Within ML-DFT (r2SCAN), Ba2Y6CuBr10O5 [C2/m] (temperature: 300) is found to have a mean lattice thermal conductivity with one isotope of each element at 300 K by the Boltzmann equation in r2SCAN of 1.04 W/(m K). NiHfO3 [Pnma] (at 300 K) was studied in ML-DFT (r2SCAN), where its isotopically pure lattice thermal conductivity equals 5.9 W/(m K). Within ML-DFT (r2SCAN), BaHfF6 [Cmme] (at 300 K) is found to have an isotopically pure lattice thermal conductivity of 1.40 W/(m K). Within ML-r2SCAN+rVV10, Tl2H2S [C2/m] (at 300 K) is found to have an isotopically pure lattice thermal conductivity of 0.84 W/(m K). CuSO4 [P-1] (at 300 K) was studied in ML-DFT (r2SCAN), where its isotopically pure lattice thermal conductivity equals 2.40 W/(m K). Within ML-DFT (r2SCAN), ZnGa2TiO6 [I2_12_12_1] (at 300 K) is found to have an isotopically pure lattice thermal conductivity of 9.2 W/(m K). Within ML-r2SCAN+rVV10, LaCl3 [P63/m] (at 300 K) is found to have an isotopically pure lattice thermal conductivity of 2.79 W/(m K). Within ML-DFT (r2SCAN), PaIrS4 [P63/mcm] (at 300 K) is found to have an isotopically pure lattice thermal conductivity of 12.5 W/(m K). ZnRh2Se4 [Fd-3m] (temperature: 300) was studied in ML-r2SCAN+rVV10, where its mean lattice thermal conductivity with one isotope of each element at 300 K by the Boltzmann equation in r2SCAN equals 16.2 W/(m K). In12Sn5Te12 [I-43m] was studied in ML-r2SCAN+rVV10, where its mean lattice thermal conductivity with one isotope of each element at 300 K by the Boltzmann equation in r2SCAN equals 1.31 W/(m K). Within ML-DFT (r2SCAN), Tl2SiHg3GeTe6 [P-1] (temperature: 300) is found to have a mean lattice thermal conductivity with one isotope of each element at 300 K by the Boltzmann equation in r2SCAN of 0.240 W/(m K). AlGeTe4Pb2W [P-6m2] (temperature: 300) was studied in ML-r2SCAN+rVV10, where its mean lattice thermal conductivity with one isotope of each element at 300 K by the Boltzmann equation in r2SCAN equals 1.30 W/(m K).